Rough figures, taken from calculations and perturbed at random

- 4H-SiC, As_Si–V_Si: approximate hybrid DFT (HSE06) (remark: As_Si–v_Si(0) can rearrange into a lower defect; As_Si–v_Si can rearrange into a lower defect; v_Si can rearrange into a lower defect) binding energy for As_Si⁺ + V_Si⁻ → (As_Si–V_Si)⁰ (positive means attraction) 0.55 eV
- m-HfO₂, N_O–Sn_Hf: approximate hybrid DFT (HSE06) (remark: the host may rearrange around N_O–Sn_Hf(+5); N_O(+5) may not be converged) binding energy for N_O⁵⁺ + Sn_Hf⁰ → (N_O–Sn_Hf)⁵⁺ (positive means attraction) -0.22 eV
- bixbyite Y₂O₃, V_O–V_O: approximate hybrid DFT (HSE06) binding energy for V_O⁺ + V_O⁺ → (V_O–V_O)²⁺ (positive means attraction) 0.02 eV
- alpha-Al₂O₃, C_O–N_O: approximate hybrid DFT (HSE06) binding energy for C_O⁻ + N_O⁻ → (C_O–N_O)²⁻ (positive means attraction) -0.03 eV
- diamond cubic Si (Fd-3m), Bi_Si–C_Si: approximate hybrid DFT (HSE06) binding energy for Bi_Si⁺ + C_Si⁰ → (Bi_Si–C_Si)⁺ (positive means attraction) -0.4 eV
- monoclinic HfZrO₄ (Pc), Al_Hf–Ga_Hf, alloy with ordered site occupancy: approximate hybrid DFT (HSE06) (remark: the host may rearrange around Al_Hf–Ga_Hf(0); the host may rearrange around Al_Hf(+1); the host may rearrange around Ga_Hf(+1)) binding energy for Fermi level at the host's own trapped hole's level (positive means attraction) 1.26 eV
- cubic diamond (C), Sn_C–Cᵢ: approximate hybrid DFT (HSE06) (remark: Sn_C–C_i(-1) may not be converged; Sn_C–C_i(-2) may not be converged) (−/2−) double acceptor level above the valence band 5.33 eV
- hexagonal Ru (P6₃/mmc), diffusion of Ru-site Ta via Ru vacancies, hcp: approximate DFT (r2SCAN) three-dimensional migration energy 2.3 eV
- monoclinic ZrO₂, Hᵢ–Oᵢ: approximate hybrid DFT (HSE06) (+/−) transition level above the valence band 2.14 eV
- zinc-blende SiGe, Ga_Si–Oᵢ, alloy with ordered site occupancy: approximate hybrid DFT (HSE06) binding energy for Ga_Si⁻ + Oᵢ⁰ → (Ga_Si–Oᵢ)⁻ (positive means attraction) -0.29 eV
- wurtzite GaN (P63mc), Sn on Ga's site next to Zn on Ga's site: approximate hybrid DFT (HSE06) binding energy for E_F at the VBM (positive means attraction) 0.17 eV
- rutile SnO2 (P42/mnm), F on O's site next to In on Sn's site: approximate hybrid DFT (HSE06) binding energy for neutral pair from neutral constituents (positive means attraction) 2.82 eV